Estimates for ideal, clean interfaces

Crystal, Theory, Remark, Work of separation [J/m²]
Ni₃C(01-12) [R-3c]/Ca₂Si(100) [Pnma] stack, estimated r²SCAN+rVV10, this method failed a lab check: work of separation, 2.7
P3121 IrGe4(0001) on Fm-3m Ir(111), estimated r²SCAN+rVV10, -, 3.59
Fm-3m TbTe(100) on R-3m B6As(0001), estimated r²SCAN+rVV10, this method failed a lab check: work of separation, 1.65
Pm-3m NdZn(111) on F-43m BN(111)A, estimated r²SCAN+rVV10, this method failed a lab check: work of separation, 2.98
BaAg₂(011) [Imma]/LaMg(110) [Pm-3m] stack, estimated r²SCAN+rVV10, -, 1.27
V(110) in contact with wurtzite-structured ZnO(11−20), estimated r²SCAN+rVV10, this method failed a lab check: a work of adhesion's change between two substrates, 3.2
InPO₄(011) [Cmcm]/TaON(100) [P2₁/c] stack, estimated r²SCAN+rVV10, -, 1.44
R3m NiS(10-11) on Cmcm LaRh(010), estimated r²SCAN+rVV10, -, 2.7